Estimates from a network trained on simulations for known or invented materials

[ML-r2SCAN+rVV10] monolayer h-BN on Ag(110): energy per unit area to separate the interface into unrelaxed slabs = 0.39 J m-2
[ML-r2SCAN+rVV10] 1L bismuth oxybromide in contact with titanium carbide (100): energy per unit area to separate the interface into unrelaxed slabs = 0.33 J m-2
[ML-r2SCAN+rVV10] 1L bismuth telluride in contact with antimony(0001): energy per unit area to separate the interface into unrelaxed slabs = 0.29 J m-2
[ML-r2SCAN+rVV10] monolayer PtTe2 on HfN(100): energy per unit area to separate the interface into unrelaxed slabs = 1.59 J m-2
[ML-r2SCAN+rVV10] 1L antimonene in contact with niobium carbide (100): energy per unit area to separate the interface into unrelaxed slabs = 0.76 J m-2
[ML-r2SCAN+rVV10] 1L α-In2Se3 (octahedral indium down) in contact with indium(101): energy per unit area to separate the interface into unrelaxed slabs = 0.54 J m-2
[ML-r2SCAN+rVV10] 1L hafnium diselenide in contact with palladium(111): energy per unit area to separate the interface into unrelaxed slabs = 1.23 J m-2
[ML-r2SCAN+rVV10] 1L zirconium trisulfide in contact with aluminum(111): energy per unit area to separate the interface into unrelaxed slabs = 0.42 J m-2